Estimated by a model fitted to DFT

At the surrogate r²SCAN+rVV10 level, rhombohedral Al₂O₃(011̄2) with a D03 LaMg₃(110) overlayer (remark: this method failed a lab check: work of separation) shows a work of separation of 1.3 J/m².